Approximate values: calculated results with some random noise added.

For the N_O–F_i pair in InGaZnO4 (#10, chemically ordered alloy) (remark: N_O–F_i(+1) can rearrange into a lower defect; the host may rearrange around N_O–F_i(+1); N_O–F_i(0) can rearrange into a lower defect; the host may rearrange around N_O–F_i(0); N_O–F_i can rearrange into a lower defect), the E(0/+1) - E_VBM at the approximate PBE0 level of theory is about 2.05 eV.
The predicted E(−1/0) - E_VBM for the Zr_Al–Zr_Al pair in alpha-Al2O3 (#167), using approximate HSE06, is 6.73 eV.
The approximate r²SCAN E(0/+1) - E_VBM for the B_Si–F_i pair in 4H-SiC (remark: B_Si–F_i can rearrange into a lower defect; at or just beyond a band edge in HSE06) is -0.23 eV.
Density functional theory with approximate PBE0 puts the E(−1/0) - E_VBM for the C_B–C_N pair in h-BN (#194) at 5.49 eV.
The entry for the Mg_In–N_O pair in cubic In2O3 (remark: the host may rearrange around Mg_In–N_O(+4)) records the approximate PBE0 E(+2/+4) - E_VBM as 1.17 eV.
